Surrogate-model predictions

| Compound | Functional | Work per unit area to separate the interface into two free surfaces [J/m^2] |
|---|---|---|
| orthorhombic RuB₂ (001) on a monoclinic Ni₃Sn₄ (001) substrate | ML-r2SCAN+rVV10 | 3.24 |